Machine-learning estimates, not calculations

With estimated r2SCAN+rVV10, we obtain for cubic SrTl(111) grown on orthorhombic Zr3AlN(001) a separation work of 1.82 J m-2.

With estimated r2SCAN+rVV10, we obtain for cubic yttrium phosphide (100) grown on cubic strontium fluoride (110) (remark: this method failed a lab check: work of separation) a separation work of 0.91 J m-2.

With estimated r2SCAN+rVV10, we obtain for trigonal platinum diselenide (0001) grown on hexagonal tantalum digermanide (0001) a separation work of 1 J m-2.

With estimated r2SCAN+rVV10, we obtain for cubic molybdenum(111) grown on cubic rubidium hexachloroplatinate (111) (remark: this method failed a lab check: work of separation) a separation work of 1.56 J m-2.

Calculations on tetragonal barium tungstate (112) grown on hexagonal manganese telluride (0001) with estimated r2SCAN+rVV10 yield a separation work of 0.63 J m-2.

With estimated r2SCAN+rVV10, we obtain for tetragonal VNi3(001) grown on hexagonal nickel arsenide (10-11) a separation work of 3.73 J m-2.

Calculations on hexagonal V2GaC(0001) grown on hexagonal Nb5N6(0001) with estimated r2SCAN+rVV10 yield a separation work of 2.19 J m-2.

With estimated r2SCAN+rVV10, we obtain for platinum(001) on a molybdenum mononitride (10−10) (δ-MoN type) substrate (remark: this method has passed no lab check, and failed one on pairs that react) an ideal work of separation (W_sep) of 3.39 J m-2.

Calculations on hexagonal sodium antimonide (10-10) grown on rhombohedral calcium stannate (0001) with estimated r2SCAN+rVV10 yield a separation work of 1.01 J m-2.

With estimated r2SCAN+rVV10, we obtain for cubic Nb3Te(111) grown on cubic YPt2(100) a separation work of 3.23 J m-2.

With estimated r2SCAN+rVV10, we obtain for cubic LuMg(111) grown on hexagonal ruthenium(0001) a separation work of 3.69 J m-2.

With estimated r2SCAN+rVV10, we obtain for titanium disilicide (021) (Cmcm) grown on cubic sodium chloride (110) (remark: this method failed a lab check: work of separation) a separation work of 0.29 J m-2.

Calculations on tetragonal Hf2Ge(211) grown on cubic copper(111) with estimated r2SCAN+rVV10 yield a separation work of 3.25 J m-2.

Calculations on cubic AuZn(110) grown on hexagonal beryllium(0001) with estimated r2SCAN+rVV10 yield a separation work of 2.33 J m-2.

With estimated r2SCAN+rVV10, we obtain for orthorhombic scandium monosilicide (010) grown on hexagonal Zr5Si3(10-10) a separation work of 2.78 J m-2.

Calculations on Cmcm BaPdS2(010) on R-3m KErTe2(10-11) with estimated r2SCAN+rVV10 yield a separation work of 0.45 J m-2.

With estimated r2SCAN+rVV10, we obtain for Pm-3m Ni3Si(111) on P63/mmc TaS2(0001) a separation work of 1.68 J m-2.

Calculations on tetragonal hafnium dihydride (112) grown on cubic rhodium(111) with estimated r2SCAN+rVV10 yield a separation work of 3.98 J m-2.

Calculations on orthorhombic zirconium monogermanide (001) grown on cubic yttrium dihydride (111) with estimated r2SCAN+rVV10 yield a separation work of 1.58 J m-2.

Calculations on hexagonal ruthenium(10-10) grown on hexagonal technetium(10-10) with estimated r2SCAN+rVV10 yield a separation work of 6.62 J m-2.

Calculations on cubic Co2FeSi(110) grown on cubic CoGa(110) with estimated r2SCAN+rVV10 yield a separation work of 4.17 J m-2.

Calculations on cubic sodium(111) grown on hexagonal iron monostannide (0001) with estimated r2SCAN+rVV10 yield a separation work of 1.58 J m-2.

With estimated r2SCAN+rVV10, we obtain for cubic TiTc(110) grown on cubic indium arsenide (110) (remark: this method failed a lab check: work of separation) a separation work of 2.61 J m-2.

Calculations on orthorhombic zirconium disilicide (010) grown on cubic hafnium carbide (100) with estimated r2SCAN+rVV10 yield a separation work of 2.49 J m-2.